ML-DFT (r2SCAN) gives Ca2NiIr3Al4 [P-4m2] a spectral reflectance R(λ) at 633 nm of 62 %.
ML-r2SCAN+rVV10 predicts that K2TbYTe2S2 [Pbca] has a DOS effective mass m_d* of the conduction band of 1.0 m0.
ML-r2SCAN + SOC predicts that Sc2MoPtBi2 [I-42d] has a r2SCAN+SOC band gap of 0.3 eV.
ML-DFT (r2SCAN) predicts that Zr3Ru4Sn2 [P-62m] has an interband ε_2 at 5 eV of 12.